Formula	Space group	Functional	Remark	Highest phonon wavenumber at q = 0 (without LO–TO splitting) [cm^-1]
CaMg3O4	Pmmm	ML-r2SCAN meta-GGA	without LO-TO splitting	609
Sr3Sc2O6	R-3c	ML-r²SCAN+rVV10	without LO-TO splitting	652